Surrogate-model predictions for known or invented materials:

Calculations on a (210)-oriented surface of Zr4P2C3 (P4/mmm) with ML-BEEF-vdW, on RPBE's structures yield a ΔE_ads of H* (DFT, BEEF-vdW) of -0.57 eV.